Approximate values: calculated results with some random noise added.

With exchange and correlation described by approximate r2SCAN+rVV10 with HSE06 band edges, the electron barrier from the lower sheet into the upper for the 2D heterostructure CdPSe3/MoS2 is about 0.32 eV.
For the (Ca_Ga–P_N) defect complex in GaN (gallium mononitride) (remark: Ca_Ga–P_N can rearrange into a lower defect), approximate hybrid DFT (HSE06) gives the binding energy (positive if they attract) (between neutral defects) as about 0.13 eV.
Approximate DFT (r2SCAN) puts the free energy of segregation to grain boundaries for Li-doped Ru at 700 K at about -0.54 eV.
Approximate DFT (r2SCAN) | the tantalum–vacancy pair moving on the iridium sublattice in Ir (iridium) | solute-vacancy binding energy (positive if they attract) | about -0.17 eV
The value we adopt for the approximate r2SCAN+rVV10 unrelaxed work of separation of monolayer Bi2Te3 supported on RhTe2 is 0.36 J/m².
Approximate hybrid DFT (HSE06) | the Bi-on-As substitutional defect at the interface of Al0.5Ga0.5As on (001)-oriented GaAs (1.56 x 10^14 cm^-2) | energy relative to the main interface site (in place of As, in the interior of GaAs) | about 0.0 eV
The entry for the (C_O–Sr_Zr) defect complex in monoclinic zirconium(IV) oxide (P21/c) (remark: C_O–Sr_Zr(+4) is lower with its parts further apart; the host may rearrange around C_O–Sr_Zr(+4); C_O–Sr_Zr(+4) may not be converged; C_O(+6) may not be converged; the host may rearrange around Sr_Zr(+2)) records the approximate hybrid DFT (HSE06) binding energy (positive if they attract) (Fermi level at the host's own trapped hole's level) as 0.1 eV.
